Estimates from a network trained on simulations for possibly hypothetical materials (not calculations).

Task: estimate the ML-r2SCAN+rVV10 and r2SCAN result for Ag₂CaSiSe₄ [I4̄2m].
Answer: highest thickness coupling coefficient k_t² 4.1 %

Task: estimate the ML-DFT-r2SCAN result for TaSiRuAl [F4̄3m].
Answer: highest thickness coupling coefficient k_t² 0.3 %

Task: estimate the ML-DFT-r2SCAN result for TiFeRuAl [F4̄3m].
Answer: highest thickness coupling coefficient k_t² 0.4 %

Q: What does ML-DFT-r2SCAN give for HoHSe [F4̄3m]?
A: The highest thickness coupling coefficient k_t² is 0.3 %.

Task: estimate the ML-r2SCAN+rVV10 and r2SCAN result for MgGa2Te4 [I-4].
Answer: highest thickness coupling coefficient k_t² 0.2 %

Q: What does ML-DFT-r2SCAN give for Mg₂GaNbO₆ [R3]?
A: The highest thickness coupling coefficient k_t² is 5.9 %.

Q: What does ML-DFT-r2SCAN give for ordered CdTe₀.₂₅Se₀.₅S₀.₂₅ [I4̄2m]?
A: The highest thickness coupling coefficient k_t² is 0.7 %.

Task: estimate the ML-r2SCAN+rVV10 and r2SCAN result for Ba2BiAlSe5 [Cmc21].
Answer: highest thickness coupling coefficient k_t² 0.6 %

Task: estimate the ML-r2SCAN+rVV10 and r2SCAN result for Ag₂CdSiTeSe₃ [Cm].
Answer: highest thickness coupling coefficient k_t² 0.9 %

Task: estimate the ML-r2SCAN+U and HSE06 result for MgNi₇B₁₆O₃₂ [C2].
Answer: highest thickness coupling coefficient k_t² 0.4 %

Q: What does ML-DFT-r2SCAN give for Ag₂MgSiS₄ [I4̄2m]?
A: The highest thickness coupling coefficient k_t² is 1.7 %.

Q: What does ML-r2SCAN+U and HSE06 give for ScCrO₄ [I4₁22]?
A: The highest thickness coupling coefficient k_t² is 0.0 %.

Task: estimate the ML-r2SCAN+rVV10 and r2SCAN result for LiZn2InO4 [Cm].
Answer: highest thickness coupling coefficient k_t² 8.8 %

Task: estimate the ML-DFT-r2SCAN result for KLi₂BO₃ [I4̄2d].
Answer: highest thickness coupling coefficient k_t² 0.1 %

Task: estimate the ML-r2SCAN+rVV10 and r2SCAN result for ordered ZnTe₀.₅S₀.₅ [P3m1].
Answer: highest thickness coupling coefficient k_t² 0.5 %

Q: What does ML-r2SCAN and HSE06 give for B₃AlO₆ [Cmc2₁]?
A: The highest thickness coupling coefficient k_t² is 1.2 %.

Q: What does ML-r2SCAN+rVV10 and r2SCAN give for BeCd4Hg3TeS7 [P21]?
A: The highest thickness coupling coefficient k_t² is 1.5 %.

Task: estimate the ML-DFT-r2SCAN result for NiSb₂O₆ [Pmn2₁].
Answer: highest thickness coupling coefficient k_t² 0.0 %

Q: What does ML-r2SCAN+rVV10 and r2SCAN give for MgHg4Se5 [I-4]?
A: The highest thickness coupling coefficient k_t² is 1.0 %.

Task: estimate the ML-r2SCAN+rVV10 and r2SCAN result for NaInI4 [P212121].
Answer: highest thickness coupling coefficient k_t² 0.2 %

Task: estimate the ML-r2SCAN+rVV10 and r2SCAN result for ZnInCoTe3Se [P1].
Answer: highest thickness coupling coefficient k_t² 0.7 %

Task: estimate the ML-DFT-r2SCAN result for ZnAlAsO [P6₃mc].
Answer: highest thickness coupling coefficient k_t² 2.1 %

Task: estimate the ML-DFT-r2SCAN result for Fr₂Cs₃AsPdS₅ [P2₁].
Answer: highest thickness coupling coefficient k_t² 0.5 %

Q: What does ML-DFT-r2SCAN give for PbNiIO6 [P312]?
A: The highest thickness coupling coefficient k_t² is 0.6 %.